C3NiAu in C2/m was studied in ML-DFT-r2SCAN, where its product of resistivity and mean free path equals 26.2 ×10⁻¹⁶ Ω m². tetragonal Ir2NbTiCa in I-4m2 was studied in ML-DFT-r2SCAN, where its product of resistivity and mean free path equals 17.5 ×10⁻¹⁶ Ω m².